Estimated by a model fitted to DFT

crystal; method; remark; work of separation per unit area [J m⁻²]
CsCl-type PrHg (110) grown on cubic potassium chloride (110); surrogate r²SCAN+rVV10; this method failed a lab check: work of separation; 0.4
hexagonal Ta3AlC2 (0001) grown on bcc molybdenum (110); surrogate r²SCAN+rVV10; -; 5.53
trigonal CaZn2As2 (10-11) grown on trigonal SrZn2P2 (10-11); surrogate r²SCAN+rVV10; -; 1.22
Pnnm NiSb2(010) on F-43m ScPtSb(110); surrogate r²SCAN+rVV10; this method failed a lab check: work of separation; 1.42